CuYBaSeTe2 (Cmcm, #63); ML-r²SCAN; effective mass (holes) 0.5 m_e
NbSe2 (P-6m2), neutral Se vacancy, Se-rich; ML-r2SCAN+rVV10; formation energy 2.7 eV
Bi2NdO4Cl (P4/mmm, #123); ML-r²SCAN; directionally averaged lattice thermal conductivity κl at 300 K for a monoisotopic composition (Peierls–Boltzmann equation, r2SCAN) 6 W/mK
LaAlSi (Cmcm); ML-r²SCAN; unscreened plasma frequency 3.2 eV
PbSe(100) (Fm-3m) with a KHgF3(110) (Pm-3m) overlayer; ML-r2SCAN+rVV10 with HSE06 band edges; valence band discontinuity ΔEv (positive if higher in KHgF3) -2.1 eV
amorphous Zr–Ti–O (29 at.% Zr, 4.3 at.% Ti and 66.7 at.% O); ML-r2SCAN with HSE06's shift (remark: a learned potential made the glass; this method failed a lab check); estimated Eg (Tauc) 4.5 eV
SnZrK2Te4 (Pbcm, #57), (1 0 0) facet; ML-r²SCAN; surface energy γ 0.2 J/m²
amorphous Hf–Si–B–O–N (18 at.% Hf, 14.4 at.% Si, 2.8 at.% B, 56.4 at.% O and 8.4 at.% N); ML-r2SCAN with HSE06's shift (remark: a learned potential made the glass; this method failed a lab check); estimated Eg (Tauc) 4.8 eV
Y2O3(110) with a Pb(111) overlayer; ML-r2SCAN+rVV10 with HSE06 band edges; n-SBH 2.4 eV
amorphous SiO2/HfO2 with a mixed-oxide dipole layer (50% Eu, 50% Lu); ML-r²SCAN (remark: a learned potential made the glass; this method failed a lab check; the HfO2 is largely crystalline); change in threshold voltage -0.35 V
MnCu5Zn6 (Immm); ML-r²SCAN; unscreened plasma frequency 6.6 eV
GaNbHf2 (P4/mmm, #123), (0 0 1) facet; ML-r²SCAN; E_vac − EF 4.2 eV